To the reader: each result here is what a machine-learned model estimates the named functional would give, not a calculation or measurement. Some random noise has been added.

Using ML-predicted r2SCAN, we find that the dopant segregation energy (positive if the dopant prefers the semiconductor interior to every interface site) for an interstitial Cl atom at the interface of Si(111) with an overlayer of Zr5Ge3 (Mn5Si3 type) (remark: an idealized interface) is -4.4 eV.
Within ML-predicted r2SCAN, the energy of segregation (dopant at the optimal interface site minus dopant in the semiconductor) for substitutional P in the interfacial region of NbCo2Ga/Si(001) (remark: an idealized interface) comes to -0.7 eV.
This section concerns the Cr(110)/rock salt-type LiCl(001) interface after the addition of Zr at an areal density of 7.8 nm^-2 (remark: not checked against measurements), whose work of separation in ML-predicted r2SCAN is 0.43 J/m².
Density functional theory with ML-predicted r2SCAN puts the dopant segregation energy (best interface site relative to the semiconductor interior, negative if the interface is preferred) for the Ti_i defect at the plane of contact between ZrGe2 (C49) and SiGe(110) (remark: an idealized interface) at -2.0 eV.
The short answer is that the ML-predicted HSE06 binding energy (neutral pair relative to its separate neutral parts, positive if bound) for the Ni_i defect with Co occupying one Zn site as its nearest neighbour in zinc-blende ZnSe is 1.5 eV.
Next is Au at an interstitial site trapped by the dopant-decorated vacancy S3V in germanium, where ML-predicted HSE06 puts the sequential binding energy (energy with which the preformed neutral cluster holds one further neutral interstitial) at 2.42 eV.
Evaluating the binding energy of the added interstitial for the complex formed when an extra Hf atom between lattice sites joins a vacancy decorated with four Si on adjacent substitutional sites in germanium (remark: all defects neutral) with ML-predicted HSE06 gives about 3.53 eV.
Using ML-predicted r2SCAN, we find that the energy of segregation (dopant at the optimal interface site minus dopant in the semiconductor) for the TiRu/Si(001) interface with an extra Mo atom between lattice sites (remark: an idealized interface) is -2.6 eV.
Evaluating the pair binding energy for Y at a site normally held by Si next to W at a site normally held by Si in SiC (F-43m) (remark: all defects neutral) with ML-predicted HSE06 gives 0.84 eV.
Applied to Pd(111) in contact with Nb2O5(111) (B-type pentoxide structure) across an interface containing 1/3 ML of N (remark: not checked against measurements), ML-predicted r2SCAN gives the work of separation as 0.2 J/m2.
The short answer is that the ML-predicted r2SCAN+rVV10 impurity-modified work of separation for NiAl(110) bonded to Ni2B(112) (CuAl2 structure) with a sheet density of 1.3e15 Cr atoms per cm² in between (remark: this method has passed no lab check, and failed one on pairs that react) is 3.96 J/m².
For the neutral-state binding energy of the La-on-Ge substitution in the first coordination shell of Ta on a host lattice site in Ge (Fd-3m), ML-predicted HSE06 yields about 2.4 eV.
Within the ML-predicted HSE06 approximation, the interstitial-to-cluster binding energy for an extra Ta atom between lattice sites trapped by a vacancy with two Ga on neighbouring lattice sites in Ge (Fd-3m) (remark: all defects neutral) takes the value about 2.9 eV.
The entry for a vacancy decorated with one N and three Sb on adjacent substitutional sites in silicon (remark: all defects neutral) records the ML-predicted HSE06 total vacancy-dopant binding energy as 7.4 eV.
ML-predicted HSE06 puts the complex binding energy (sum of the two neutral formation energies minus that of the neutral pair) for Si occupying one O site directly beside the Sr vacancy in tetragonal SrTiO3 at about 3.8 eV.
Estimated separation energy per unit area (after relaxation, impurity kept on the side that minimizes the energy) for the K(110)/TaN(110) (rock salt structure) interface after the addition of 9.8 atoms of C per square nanometre (remark: this method has passed no lab check, and failed one on pairs that react) (ML-predicted r2SCAN+rVV10): about 2.0 J/m2.
